formula & functional & interface dipole barrier [eV] \\
\hline
P63/mmc Ru(10-10) on Fm-3m KCl(100), fit 2 & ML-r2SCAN+rVV10 & 2.23 \\
CaAl$_{4}$O$_{7}$(100) (C2/c) deposited on BeSe(110) (F$\bar{4}$3m) & ML-r2SCAN+rVV10 & -1.60 \\
P63mc CdS(11-20) on Fm-3m CaO(100) & ML-r2SCAN+rVV10 & 1.87 \\
BaZnO$_{2}$(01$\bar{1}$2) (P3$_{1}$21) deposited on BaZnF$_{4}$(010) (Cmc2$_{1}$) & ML-r2SCAN+rVV10 & -0.19 \\
Immm LiC(011) on P42/nmc HfO2(001) & ML-r2SCAN+rVV10 & -1.43 \\
LaOF(100) (P4/nmm) deposited on LaBr$_{3}$(10$\bar{1}$1) (P6$_{3}$/m) & ML-r2SCAN+rVV10 & -0.71 \\
SrTl(110) (Pm$\bar{3}$m) deposited on BaAu$_{2}$P$_{4}$(111) (Fddd) & ML-r2SCAN+rVV10 & -1.04 \\
R-3m RbErO2(0001) on 6H SiC(0001)B & ML-r2SCAN+rVV10 & -3.19 \\